Q: What does ML-r2SCAN give for SrAg2ZrF8 (space group Pmmm)?
A: The r2SCAN band gap without spin-orbit coupling is 2.91 eV.

Task: estimate the ML-r2SCAN result for RaAsSe (space group P1).
Answer: r2SCAN band gap without spin-orbit coupling 1.00 eV

Q: What does ML-r2SCAN give for Li2PdSe8 (space group I41/acd)?
A: The r2SCAN band gap without spin-orbit coupling is 0.88 eV.

Q: What does ML-r2SCAN give for PtTeO3 (space group P21/c)?
A: The r2SCAN band gap without spin-orbit coupling is 1.33 eV.

Q: What does ML-r2SCAN give for Tl6WO6 (space group R-3)?
A: The r2SCAN band gap without spin-orbit coupling is 1.90 eV.

Q: What does ML-r2SCAN give for C18H28N2Si2 (space group P-1)?
A: The r2SCAN band gap without spin-orbit coupling is 3.18 eV.

Q: What does ML-r2SCAN give for Ba3Mo2O6N2 (space group R-3m)?
A: The r2SCAN band gap without spin-orbit coupling is 3.55 eV.

Q: What does ML-r2SCAN give for Cs3Ca3La2YCl18 (space group P312)?
A: The r2SCAN band gap without spin-orbit coupling is 5.09 eV.

Q: What does ML-r2SCAN give for BaCaIr2O8 (space group C2)?
A: The r2SCAN band gap without spin-orbit coupling is 0.60 eV.

Task: estimate the ML-r2SCAN result for RbSn2(PO4)3 (space group R-3c).
Answer: r2SCAN band gap without spin-orbit coupling 4.18 eV

Task: estimate the ML-r2SCAN result for C10H8Mg2N6S4 (space group C2/c).
Answer: r2SCAN band gap without spin-orbit coupling 3.16 eV

Q: What does ML-r2SCAN give for Ca2As2O5 (space group P21/c)?
A: The r2SCAN band gap without spin-orbit coupling is 3.46 eV.

Q: What does ML-r2SCAN give for RbSi2P3 (space group C2/c)?
A: The r2SCAN band gap without spin-orbit coupling is 1.24 eV.

Task: estimate the ML-r2SCAN result for Ca6TlH4O4F10 (space group P2).
Answer: r2SCAN band gap without spin-orbit coupling 2.59 eV

Task: estimate the ML-r2SCAN result for C11H19NO4 (space group P1).
Answer: r2SCAN band gap without spin-orbit coupling 4.53 eV

Q: What does ML-r2SCAN give for Pd2SnS12 (space group P1)?
A: The r2SCAN band gap without spin-orbit coupling is 1.21 eV.

Q: What does ML-r2SCAN give for AlIn3Fe2Co3O12 (space group P-1)?
A: The r2SCAN band gap without spin-orbit coupling is 0.95 eV.

Q: What does ML-r2SCAN give for MgS3O6F10 (space group P-1)?
A: The r2SCAN band gap without spin-orbit coupling is 6.22 eV.

Task: estimate the ML-r2SCAN result for RhCdTe (space group P21/c).
Answer: r2SCAN band gap without spin-orbit coupling 0.19 eV

Q: What does ML-r2SCAN give for La4SbP2N (space group Cmcm)?
A: The r2SCAN band gap without spin-orbit coupling is 0.21 eV.

Task: estimate the ML-r2SCAN result for Al3ZnGeF15 (space group I4/mcm).
Answer: r2SCAN band gap without spin-orbit coupling 6.34 eV

Q: What does ML-r2SCAN give for N9H7FO2S (space group P-1)?
A: The r2SCAN band gap without spin-orbit coupling is 3.31 eV.

Q: What does ML-r2SCAN give for SrN2Cl2 (space group C2/m)?
A: The r2SCAN band gap without spin-orbit coupling is 6.17 eV.

Q: What does ML-r2SCAN give for Na4Sr5Ag2BiSb5 (space group Pm)?
A: The r2SCAN band gap without spin-orbit coupling is 0.51 eV.

Q: What does ML-r2SCAN give for Ga16Sn4As6Se3S7 (space group P-1)?
A: The r2SCAN band gap without spin-orbit coupling is 1.00 eV.

Q: What does ML-r2SCAN give for Si13H23ClO (space group P21)?
A: The r2SCAN band gap without spin-orbit coupling is 3.49 eV.

Task: estimate the ML-r2SCAN result for C6H8Br2HgAs2 (space group P-1).
Answer: r2SCAN band gap without spin-orbit coupling 2.92 eV

Q: What does ML-r2SCAN give for Ca4Lu4Se2O7 (space group P21)?
A: The r2SCAN band gap without spin-orbit coupling is 0.53 eV.

Task: estimate the ML-r2SCAN result for AlTaS4 (space group I41/a).
Answer: r2SCAN band gap without spin-orbit coupling 1.04 eV

Q: What does ML-r2SCAN give for Na2CdSnSe4 (space group I-4)?
A: The r2SCAN band gap without spin-orbit coupling is 1.84 eV.

Task: estimate the ML-r2SCAN result for K3Ca4SiBiTe5 (space group Pnma).
Answer: r2SCAN band gap without spin-orbit coupling 1.24 eV

Q: What does ML-r2SCAN give for Ag3InHfTe4 (space group P-43m)?
A: The r2SCAN band gap without spin-orbit coupling is 1.64 eV.